RbCdAgS$_2$(111) surface (space group Cmme), from the bulk band edges | ML-r²SCAN+rVV10 | E$_{vac}$ − E$_{CBM}$ 2.47 eV